Compound	Symmetry	Functional	Result
Cu<sub>2</sub>GaSe<sub>2</sub>Te<sub>2</sub>Zr	Cc, monoclinic	ML-r2SCAN meta-GGA	electron polaron binding energy E<sub>p</sub> 14 meV
AlMnNb<sub>4</sub>	P4/mmm, tetragonal	ML-r2SCAN meta-GGA	magnetization 0.015 T
CoFeMnPt	F-43m, cubic	ML-r2SCAN meta-GGA	plasmonic quality factor −ε<sub>1</sub>/ε<sub>2</sub> at 633 nm 0.09
AlF<sub>6</sub>Rh(0001) surface	R-3, rhombohedral	ML-r²SCAN+U	position of filled surface states above the valence band edge 0.95 eV
Pr3Sb5O12	I-43m	ML-r2SCAN meta-GGA	frequency of the strongest IR mode 415 cm⁻¹
C<sub>10</sub>H<sub>12</sub>N<sub>2</sub>Nb<sub>2</sub>S	P-1, triclinic	ML-r²SCAN+rVV10	energy separation between the two highest valence bands 0.044 eV
Cl<sub>2</sub>FrH	C2/c, monoclinic	ML-r²SCAN+rVV10 shifted to the HSE06 gap	birefringence at 589 nm 0.112
CdMgO<sub>4</sub>Zn<sub>2</sub>	I-42m, tetragonal	ML-r²SCAN+rVV10 and r²SCAN	intensity of the strongest infrared line 1598 km/mol